Surrogate-model predictions

Cs<sub>2</sub>Se<sub>3</sub>(010) (Cmc2<sub>1</sub>) covered by LuMg(100) (Pm-3m) / estimated r2SCAN+rVV10 (remark: this method failed a lab check: work of separation) / ideal work of separation: 2.36 J m-2
Fm-3m ZrC(100) on I4/mcm V5Si3(100) / estimated r2SCAN+rVV10 / ideal work of separation: 4.71 J m-2